Values estimated by a neural network for possibly hypothetical materials.

rhombohedral Pb4Sb2S7 in R-3m / ML-r²SCAN+rVV10 / effective mass of holes 0.4 m_0
CoCu3C2 in P-3m1, (01-12) surface / ML-r²SCAN / adsorption energy of CO calculated with the r²SCAN functional -1.4 eV
orthorhombic HfCa2O4 in Pbca, neutral vacancy on the Hf sublattice (V(Hf)), Hf-rich regime / ML-r²SCAN / formation energy E_f 16.5 eV
P6/mmm ZrB2(10-11) on F-43m BAs(111)B, fit 2 / ML-r²SCAN+rVV10 (remark: this method failed a lab check) / work of separation 2.6 J m-2